Machine-learning estimates, not calculations

HfO2 [Pca21], Nb on Hf's site next to Si on Hf's site; ML-hybrid DFT (HSE06); binding energy (positive if they attract) (Nb_Hf(-4) + Si_Hf(-2) → Nb_Hf–Si_Hf(-6)): -0.69 eV
4H-SiC, B_Si-Sr_Si; estimated hybrid DFT (HSE06); binding energy (positive if they attract) (between neutral defects): 1.74 eV
low quartz (SiO2), F_O-Li_i; ML-estimated hybrid DFT (HSE06); binding energy (positive if they attract) (F_O(-1) + Li_i(+1) → F_O–Li_i(0)): 1.76 eV
In2O3 [Ia-3], Hf migration by the interstitial mechanism, bixbyite, charge +2; ML-hybrid DFT (HSE06); migration barrier: 1.91 eV
Ge-I, B_Ge-Y_Ge; surrogate hybrid DFT (HSE06); binding energy (positive if they attract) (B_Ge(-1) + Y_Ge(-1) → B_Ge–Y_Ge(-2)): 0.14 eV
α-Al2O3 [R-3c], interstitial Cl next to interstitial O; ML-estimated hybrid DFT (HSE06) (remark: shallow levels aren't counted); transition level above valence band (+3/+2): 0.12 eV
wurtzite GaN, Zr_Ga-K_i; ML-hybrid DFT (HSE06); binding energy (positive if they attract) (Fermi level at the conduction band's bottom): -0.34 eV
anatase TiO2 [I41/amd, #141], F_O-Si_Ti; ML-estimated hybrid DFT (HSE06); binding energy (positive if they attract) (between neutral defects): 0.07 eV
HfZrO4 [Pc, #7], Ca_Hf-La_Hf, ordered alloy; estimated hybrid DFT (HSE06); binding energy (positive if they attract) (Ca_Hf(-2) + La_Hf(-1) → Ca_Hf–La_Hf(-3)): -0.28 eV
zinc-blende BAs, Mn_B-Nb_B; surrogate hybrid DFT (HSE06); binding energy (positive if they attract) (Mn_B(0) + Nb_B(+2) → Mn_B–Nb_B(+2)): 0.23 eV
β-Ga2O3 [C2/m], Cl on O's site next to interstitial F; ML-predicted hybrid DFT (HSE06); binding energy (positive if they attract) (Cl_O(+1) + F_i(+1) → Cl_O–F_i(+2)): 0.04 eV
2H-MoS2 [P63/mmc], C on Mo's site next to Nb on Mo's site; ML-predicted hybrid DFT (HSE06) (remark: shallow levels aren't counted); transition level below conduction band (-2/-3): 0.02 eV